# ML estimates for known or invented materials

With ML-DFT-r2SCAN, we obtain for Hf2Nb7 (P-31m) a Ranganathan–Ostoja-Starzewski anisotropy index of 0.79. Calculations on YPt4In (No. 216) with ML-DFT-r2SCAN yield a Ranganathan–Ostoja-Starzewski anisotropy index of 0.34. Calculations on La2Ca6PtAg (No. 225) with ML-DFT-r2SCAN yield a Ranganathan–Ostoja-Starzewski anisotropy index of 0.272. With ML-DFT-r2SCAN, we obtain for Ca2Au3ZnAl4 (Cmcm) a Ranganathan–Ostoja-Starzewski anisotropy index of 0.36. With ML-r²SCAN+rVV10, we obtain for Bi(TeO3)Cl (Pnma) a Ranganathan–Ostoja-Starzewski anisotropy index of 2.55. With ML-r²SCAN+rVV10, we obtain for Pt2TeSe4 (No. 157) a Ranganathan–Ostoja-Starzewski anisotropy index of 3.4. With ML-DFT-r2SCAN, we obtain for ScVPd2 (No. 191) a Ranganathan–Ostoja-Starzewski anisotropy index of 0.73. With ML-DFT-r2SCAN, we obtain for Mg2Sn7Te10 (No. 166) a Ranganathan–Ostoja-Starzewski anisotropy index of 1.11. With ML-DFT-r2SCAN, we obtain for Ag2GeSe2S (Cmc21) a Ranganathan–Ostoja-Starzewski anisotropy index of 0.43. Calculations on Sr2Al2Si2SnO11 (No. 15) with ML-DFT-r2SCAN yield a Ranganathan–Ostoja-Starzewski anisotropy index of 0.69. Calculations on Ti2Ni2Ag (No. 127) with ML-DFT-r2SCAN yield a Ranganathan–Ostoja-Starzewski anisotropy index of 0.109. With ML-DFT-r2SCAN, we obtain for MnCuGaAl (No. 47) a Ranganathan–Ostoja-Starzewski anisotropy index of 0.69. Calculations on LaAlS3 (No. 62) with ML-DFT-r2SCAN yield a Ranganathan–Ostoja-Starzewski anisotropy index of 0.33. With ML-DFT-r2SCAN, we obtain for BaIrAuAl (No. 160) a Ranganathan–Ostoja-Starzewski anisotropy index of 1.49. With ML-DFT-r2SCAN, we obtain for NbWGe6 (No. 123) a Ranganathan–Ostoja-Starzewski anisotropy index of 0.29. Calculations on AuTeO2 (No. 194) with ML-DFT-r2SCAN yield a Ranganathan–Ostoja-Starzewski anisotropy index of 4.2.